formula  symmetry  theory  result
Rb2CuV4O12  C2/c  ML-r2SCAN shifted to the HSE06 gap  V_d 26.8
Ba5 Hf5 Ni5 Zn4  #150  ML-r²SCAN  percentage of solar radiation absorbed by an opaque slab 45.1 %
La3 Mo1 O7  #31  ML-r2SCAN+U  electron effective mass along the c axis 3.6 m_e
Bi12 Li2 Na4 O21  #2  ML-DD-r2SCANH with spin-orbit coupling  E_g^dir − E_g (DD-r2SCANH) 0.066 eV